Neural-network predictions for known or invented materials (not calculations)

Calculations on a chromium-for-magnesium substitution (Cr_Mg) in Ag₂MgGeS₄ [I4̄, tetragonal] with ML-HSE06 hybrid DFT (remark: further charges may be stable) yield a transition level below conduction band (0/-1) of 0.31 eV.
With ML-HSE06 hybrid DFT, we obtain for Zr on Sc's site in Sc2O3 [Ia-3] (remark: further charges may be stable) a transition level below conduction band (0/-1) of 0.40 eV.